ML-r2SCAN gives KGe6P4N15 in P2_1/c a phonon free energy at 200 K of 87.1 meV/atom.

ML-r2SCAN gives Mo6Ru2Al in C2/m a R at λ = 450 nm of 61.6 %.